compound	method	remark	reversible work per unit area to separate the interface into two free surfaces [J m⁻²]
RuAl(110) on a TaN(11−20) (ε-TaN structure) substrate	ML-r2SCAN+rVV10	this method failed a lab check	2.90
Pd(001) on a ZrC(001) (rock salt structure) substrate	ML-r2SCAN+rVV10	this method failed a lab check	3.35